Machine-learning estimates, not calculations

P63/mmc V2AlC(0001) on P42/mnm SnO2(101) was studied in ML-r2SCAN+rVV10 (remark: this method failed a lab check: work of separation), where its W_sep equals 4.7 J/m2.
Within ML-r2SCAN+rVV10, orthorhombic antiperovskite Sr3SiO (100) covered by monoclinic ZrTe3 (001) (remark: this method failed a lab check: work of separation) is found to have a W_sep of 1.2 J/m2.
cubic CsAu (110) covered by fcc Au (100) was studied in ML-r2SCAN+rVV10 (remark: this method failed a lab check: work of separation), where its W_sep equals 1.2 J/m2.
Within ML-r2SCAN+rVV10, Fm-3m Al(110) on Fdd2 Ba3P4(010) (remark: this method failed a lab check: work of separation) is found to have a W_sep of 0.8 J/m2.
Within ML-r2SCAN+rVV10, rhombohedral RbTmS2 (10-14) covered by monoclinic GaTe (20-1) is found to have a W_sep of 0.2 J/m2.
hexagonal Nd (0001) covered by orthorhombic CaAg (001) was studied in ML-r2SCAN+rVV10, where its W_sep equals 1.4 J/m2.
matlockite-type PbBrF (001) covered by hexagonal C (0001) was studied in ML-r2SCAN+rVV10 (remark: this method failed a lab check: work of separation), where its W_sep equals 0.2 J/m2.
Within ML-r2SCAN+rVV10, the molybdenum disilicide-structured WSi2 (110)/Re (0001) interface (remark: this method has passed no lab check, and failed one on pairs that react) is found to have a W_sep of 4.8 J/m2.
spinel Co3O4 (100) covered by orthorhombic RuGa2 (001) was studied in ML-r2SCAN+rVV10, where its W_sep equals 2.8 J/m2.
Within ML-r2SCAN+rVV10, tetragonal BaMoO4 (001) covered by orthorhombic CaZrO3 (010) is found to have a W_sep of 1.5 J/m2.
F-43m InP(100) on Pa-3 PtAs2(100) was studied in ML-r2SCAN+rVV10, where its W_sep equals 1.8 J/m2.
orthorhombic BaH2 (001) covered by tetragonal Zr2Si (101) was studied in ML-r2SCAN+rVV10 (remark: this method failed a lab check: work of separation), where its W_sep equals 1.4 J/m2.
Within ML-r2SCAN+rVV10, Cmcm HfTe5(010) on Cmcm La3TaO7(110) (remark: this method failed a lab check: work of separation) is found to have a W_sep of 0.4 J/m2.
Within ML-r2SCAN+rVV10, tetragonal SnO (001) covered by hexagonal Zr5Si3 (10-10) (remark: this method failed a lab check: work of separation) is found to have a W_sep of 1.5 J/m2.
P63/mcm Ti5Si3(0001) on R-3m RbSmO2(0001) was studied in ML-r2SCAN+rVV10 (remark: this method failed a lab check: work of separation), where its W_sep equals 0.8 J/m2.
Within ML-r2SCAN+rVV10, orthorhombic IrSi (101) covered by cubic HoTl (110) is found to have a W_sep of 2.8 J/m2.